Estimates from a network trained on simulations (not simulated directly)

Cr2SnO4 in Ima2 | ML-r²SCAN+U and HSE06 | total (electronic + ionic) dielectric constant: 16
LaPt4In4 in P63/mmc | ML-r2SCAN | compression modulus: 119 GPa
sulfur in aluminum at 700 K | ML-r2SCAN | free energy change per solute atom on segregation from the bulk to grain boundaries: -1.0 eV
CdS(10-10)/Mo2B interface | ML-r2SCAN | energy per unit interface area: 1.4 J m⁻²
BAs(110)/LaTe interface | ML-r2SCAN | energy per unit interface area: 0.5 J m⁻²
La6In3Sn3Te5Se2 in P21/c | ML-r2SCAN | shear modulus μ: 28 GPa
PdZrAs in Pmmn, (120) facet | ML-r2SCAN | work function φ: 4.1 eV
SnCuYTe3 in Pnma | ML-r²SCAN+rVV10 | shear modulus μ: 21 GPa
Bi2CaBa2 in Pnma, T/K = 300 | ML-r2SCAN | lattice thermal conductivity without isotope scattering: 0.5 W/m·K
Rb2ZnCl4(010) (Pnma) covered by CaF2(110) (Fm-3m) | ML-r²SCAN+rVV10 with HSE06 band edges | ΔE_v (film relative to the substrate): -1.9 eV
CsNa2VSe4 in I-42m | ML-r2SCAN | shear modulus μ: 7 GPa
SnPt2Se6 in C2/m, Se_Sn center | ML-DD-RSH-CAM (remark: further charges may be stable) | charge-state transition level (0/+) referenced to the VBM: 0.1 eV
Ga4SiO8 in C2/m, Al_Si center | ML-r²SCAN with HSE06 band edges (remark: further charges may be stable) | charge-state transition level (−/0) referenced to the VBM: 1.3 eV
melt-quenched amorphous Si46As11Se43 | ML-HSE06 (remark: a learned potential made the glass) | predicted E_g (without band tails): 2.4 eV
Rb2AgF5 in C2/c, (110) surface | ML-r2SCAN | ionisation energy: 6.1 eV
Ti3Mo2Cr in P4/mmm | ML-r2SCAN | ω_p: 4.7 eV